These calculated values have been blurred a little, so none is exact.

When F on O's site next to a vacancy of Si in ZrSiO4 (I41/amd) (remark: F_O–v_Si can rearrange into a lower defect) is treated with approximate HSE06, the metastable (-/0) acceptor level below the conduction band is about 2.8 eV.
In this work, the CBO (La₂Zr₂O₇ − SrTiO₃) for Fd-3m La2Zr2O7(110) on Pm-3m SrTiO3(110) at the approximate r2SCAN+rVV10 with HSE06 band edges level is about 2.18 eV.
Evaluating the energy to transfer the dopant from the In₀.₂₅Ga₀.₇₅N interior to the interface for zinc substituted for gallium or indium at the interface between In₀.₂₅Ga₀.₇₅N and the GaN(0001) substrate (2.85×10¹⁴ atoms/cm²) with approximate HSE06 gives 0.03 eV.
Within the approximate HSE06 approximation, the E_b (> 0 is attractive) for neutral defects for a complex of calcium at the aluminum position and sulfur at the nitrogen position (CaAl–SN) in aluminum nitride (AlN) takes the value 4.46 eV.
Using approximate HSE06, we find that the E_b (> 0 is attractive) for neutral defects for a complex of germanium at the gallium position and magnesium at the gallium position (GeGa–MgGa) in gallium nitride (GaN) is 3.41 eV.
Within the approximate r2SCAN approximation, the migration barrier for 3D percolation for Pd migration by the interstitial mechanism in GaP (F-43m, zinc-blende, charge 0) takes the value 0.1 eV.
For As substituting for Si in plane 4 (site 1, 4 Si neighbors) at the a-Ti₀.₃₃Si₀.₆₇/Si interface, sample 3, the change in electron barrier height (ΔΦ_B,n) expected from approximate r2SCAN (Ansatz, on VASP's structure) is about -1.01 eV.
For reference, the approximate r2SCAN+rVV10 with HSE06 band edges VBO (MgWO₄ − Gd₂Ti₂O₇) for monoclinic MgWO₄ (110)/cubic Gd₂Ti₂O₇ (110) (remark: 4f levels left out) is -0.4 eV.
The table lists the approximate r2SCAN lowest energy found at a separation of 4.23 Å relative to the nearest-neighbor pair (charge state -3) for a complex of aluminum at the zirconium position and carbon at the oxygen position (AlZr–CO) in ordered Hf₀.₅Zr₀.₅O₂ (No. 7, ordered alloy phase) as -0.3 eV.
